Values estimated by a neural network for materials that may not exist

Calculations on HfPbO$_4$ in P6$_3$mc with ML-DFT (r2SCAN) yield a hole density of states mass of 7.7 m_e.

With ML-r²SCAN+rVV10, we obtain for Cs$_3$TbNp$_2$Sb$_9$Au$_3$ in Pc a hole density of states mass of 2.02 m_e.

With ML-DFT (r2SCAN), we obtain for AgVF$_6$ in C2/m a hole density of states mass of 5.3 m_e.

Calculations on BaSnF6 in Pm with ML-DFT (r2SCAN) yield a hole density of states mass of 14.2 m_e.

With ML-r²SCAN+rVV10, we obtain for CsAgPuSe$_3$ in Cmcm a hole density of states mass of 1.84 m_e.

Calculations on InCl$_2$ in Pnna with ML-r²SCAN+rVV10 yield a hole density of states mass of 3.08 m_e.

With ML-r²SCAN+rVV10, we obtain for FrTlCl$_3$ in I4/mmm a hole density of states mass of 1.47 m_e.

Calculations on Ba2SrSn3F12 in P1 with ML-r²SCAN+rVV10 yield a hole density of states mass of 5.7 m_e.

Calculations on C5H4O2Cl4 in P-1 with ML-r²SCAN+rVV10 yield a hole density of states mass of 7.7 m_e.

With ML-r²SCAN+rVV10, we obtain for C10H10AuClAs2Se2 in C2/c a hole density of states mass of 5.0 m_e.

With ML-r²SCAN+rVV10, we obtain for PaI$_2$Br$_2$ in Cmmm a hole density of states mass of 18.6 m_e.

With ML-r²SCAN+rVV10, we obtain for Ti$_4$Mo$_3$H$_{11}$C$_8$O$_5$ in P-1 a hole density of states mass of 5.5 m_e.